According to ML-r2SCAN+rVV10, non-crystalline La-Hf-Ti-O (cation ratio La:Hf:Ti = 46:33:21) (remark: a learned potential made the glass) has a Young's modulus of 103 GPa. At the ML-r2SCAN+rVV10 with HSE06 band edges level, monolayer MoTe2 on TaS2 (remark: this method failed a lab check) shows an electron injection barrier of 1.4 eV. At the ML-r²SCAN level, non-crystalline Si23.6Mg15.7O56.5N4.3 (remark: a learned potential made the glass) shows an estimated electronic band gap taking tail states into account of 3.8 eV. According to ML-r²SCAN, non-crystalline tin-germanium-selenium-sulfur (23 at.% Sn, 27 at.% Ge, 36 at.% Se and 14 at.% S) (remark: a learned potential made the glass) has a low-frequency dielectric constant of 27. At the ML-HSE06 level, BiCuZn (#216) shows an estimated band gap Eg of 0.0 eV. At the ML model of the study of a defect (r2SCAN+rVV10, against HSE06's band edges) level, the point defect v(Zn) in As2SrZn2 (#164) (remark: further charges may be stable) shows a defect formation energy (DFE) with EF at the center of the band gap, under defect-favoring growth conditions of 0.2 eV. According to ML-r2SCAN and HSE06, Cu3F10Rb4 (#5) has a static dielectric constant of 7. According to ML-r²SCAN, non-crystalline Mg-Si-Ta-Ti-O (cation ratio Mg:Si:Ta:Ti = 46:38:9:7) (remark: a learned potential made the glass) has an energy of formation of -3.0 eV atom⁻¹. At the ML-r2SCAN+U level, Li2PtNb2O5 (R3m) shows an incompressibility of 153 GPa. According to an ML model of a dielectric-dependent hybrid+SOC, the KNb0.5Sb0.5O3/PbHf0.75Ti0.25O3 interface (substrate: BaGeO3(001)) (remark: this method failed a lab check) has a conduction band lineup (second layer measured from the first layer) of -0.3 eV. According to ML-r2SCAN+rVV10 with HSE06 band edges, C2/c CaAl4O7(110) on P42/mnm TiO2(100) has a valence band lineup (film measured from the substrate) of -0.2 eV. At the ML-r²SCAN level, amorphous SiO2/HfO2 with a mixed-oxide dipole layer (75% Ga, 25% Al) (remark: a learned potential made the glass; this method failed a lab check; the HfO2 is largely crystalline) shows a ΔVT of 0.15 V. According to ML-r2SCAN+rVV10 with HSE06 band edges, bismuth (0001) in contact with lithiophosphate-type lithium phosphate (110) has an electron injection barrier of 5.1 eV. According to ML-r2SCAN+D3, non-crystalline gallium-germanium-arsenic-selenium (16 at.% Ga, 9 at.% Ge, 6 at.% As and 69 at.% Se) (remark: a learned potential made the glass) has an energy of formation of -0.3 eV atom⁻¹. At the ML-GGA-PBEsol level, C2Hf2Te (#15) shows an incompressibility of 115 GPa. According to ML-r2SCAN+rVV10 with HSE06 band edges, the point defect v(Sr) in O6SrW2 (#60) (remark: further charges may be stable) has an E(0/-) - E_VBM of 0.6 eV. According to an ML model of the study of a defect (r2SCAN, against HSE06's band edges), the point defect Li(Mg) in chalcopyrite As2GeMg (remark: further charges may be stable) has a defect formation energy (DFE) with EF at the center of the band gap, under defect-favoring growth conditions of 0.4 eV. At the ML-r2SCAN+rVV10 with HSE06 band edges level, the point defect Al(Sn) in CuLa3Se7Sn (#173) (in the growth regime where the defect forms most readily) (remark: further charges may be stable) shows a formation energy ΔEf with the Fermi level at the center of the bandgap of -0.3 eV. According to ML-HSE06+SOC, the In0.1875Al0.1875Ga0.625As0.3125Sb0.6875/In0.625Al0.375As0.4375P0.5625 interface (substrate: GaSb(001)) (remark: this method failed a lab check) has a valence band lineup (first layer measured from the second layer) of 0.6 eV. According to ML-r²SCAN, a B2GeO4(111) slab (#130) has a surface energy per unit area of 0.4 J/m2. At the ML-r2SCAN+rVV10 level, C12H12HgCl2N2 (#2) shows an estimated band gap Eg of 2.8 eV. According to ML-r2SCAN with HSE06 band edges, the point defect F(O) in ordered Ga0.5Al1.5O3 (#2) (in the growth regime where the defect forms most readily) (remark: further charges may be stable) has a formation energy ΔEf with the Fermi level at the center of the bandgap of 0.2 eV. At the ML-r²SCAN level, a Mg7Sc2(10-11) slab (#162) shows a surface energy per unit area of 0.9 J/m2. According to ML-r2SCAN+rVV10, non-crystalline W23.4Si7.8O34.4N34.4 (remark: a learned potential made the glass) has a Young's modulus of 116 GPa.